Learned estimates of DFT results for known or invented materials (not first-principles results)

According to ML-r2SCAN+rVV10, TeS in I2$_1$3, #199 (for T = 300 K) has an isotopically pure lattice thermal conductivity of 0.86 W/(m·K).
At the ML-r²SCAN level, BiTa$_7$O$_{19}$ in P6$_3$22, #182 shows an isotropic average of the lattice thermal conductivity tensor at room temperature without isotopic disorder (phonon Boltzmann equation, r2SCAN meta-GGA) of 1.75 W/(m·K).
At the ML-r2SCAN+rVV10 level, LaAl$_4$Ga$_3$Se$_{12}$ in P$\bar{1}$, #2 (temperature: 300) shows an isotropic average of the lattice thermal conductivity tensor at room temperature without isotopic disorder (phonon Boltzmann equation, r2SCAN meta-GGA) of 1.16 W/(m·K).
According to ML-r2SCAN+U, TbYFe$_2$Te$_2$O$_{12}$ in P$\bar{3}$1c, #163 (for T = 300 K) has an isotopically pure lattice thermal conductivity of 6.5 W/(m·K).
According to ML-r²SCAN, Ba$_3$Ge$_6$As$_2$PN$_{15}$ in P2$_1$2$_1$2$_1$, #19 (for T = 300 K) has an isotopically pure lattice thermal conductivity of 2.70 W/(m·K).
According to ML-r²SCAN, MnSbO$_4$ in P2$_1$/c, #14 (for T = 300 K) has an isotopically pure lattice thermal conductivity of 17.0 W/(m·K).
At the ML-r²SCAN level, AlGaSi2O7 in P-1, #2 shows an isotropic average of the lattice thermal conductivity tensor at room temperature without isotopic disorder (phonon Boltzmann equation, r2SCAN meta-GGA) of 14.5 W/(m·K).
At the ML-r²SCAN level, Sr$_3$Al$_3$TaGe$_2$O$_{14}$ in P321, #150 (for T = 300 K) shows an isotopically pure lattice thermal conductivity of 2.52 W/(m·K).